Estimated by a model fitted to DFT

orthorhombic Co2Si(100) grown on cubic TiW(100) [bcc (100)]; ML-predicted r²SCAN+rVV10; ideal work of separation (W_sep): 6 J m⁻²
cubic Ti2C(111) grown on cubic Cu3Au(111); ML-predicted r²SCAN+rVV10; ideal work of separation (W_sep): 4.1 J m⁻²
cubic Th(100) grown on rhombohedral BaGeF6(11-20); ML-predicted r²SCAN+rVV10 (remark: this method failed a lab check: work of separation); ideal work of separation (W_sep): 1 J m⁻²
orthorhombic Pt2Ge3(100) grown on trigonal InSiTe3(0001); ML-predicted r²SCAN+rVV10 (remark: this method failed a lab check: work of separation); ideal work of separation (W_sep): 1 J m⁻²
rhombohedral PtCoO2(11-20) grown on cubic Ra(110); ML-predicted r²SCAN+rVV10; ideal work of separation (W_sep): 2.5 J m⁻²
cubic BaNbO3(100) grown on cubic ZrN(100); ML-predicted r²SCAN+rVV10; ideal work of separation (W_sep): 1.7 J m⁻²
cubic Ta(111) grown on tetragonal Pr2O2Te(101); ML-predicted r²SCAN+rVV10 (remark: this method failed a lab check: work of separation); ideal work of separation (W_sep): 1.8 J m⁻²
C2/c Ta6S(001) on Pnma NiGe(101); ML-predicted r²SCAN+rVV10; ideal work of separation (W_sep): 4.7 J m⁻²